Learned estimates of DFT results for real and hypothetical materials

Ca2Zn6B [P4/mmm] was studied in ML-r²SCAN, where its ρ equals 5.08 g/cc. HfAlCo6BiPd6 [P-3m1] was studied in ML-r²SCAN, where its ρ equals 10.7 g/cc.